Approximate values from a learned model for real and hypothetical materials (not calculations):

- K2Bi(IO3)5 (Aem2), Bi vacancy, in the growth that favours it most: ML-r2SCAN with HSE06 band edges (remark: further charges may be stable) formation energy (E$_F$ = E$_g$/2) 2.11 eV
- YIn7 (Fm-3m): ML-r2SCAN ρ(300 K) 22.8 μΩ cm
- Sc$_6$SbAs$_2$Te$_3$ (C2/m, no. 12): ML-r2SCAN ΔE$_f$ -1.42 eV/atom
- a-As$_{48}$Sb$_{19}$Te$_{26}$Se$_7$ (at.%): ML-r2SCAN+rVV10 (remark: a learned potential made the glass) mass density (ρ) 5.42 g/cm³